* CaMg3Tl2Se2S3 in P-1: ML-r²SCAN electronic permittivity by r2SCAN 5.75
* LaZn2Ga3Cu in Cmc2_1: ML-r²SCAN shear modulus 45.0 GPa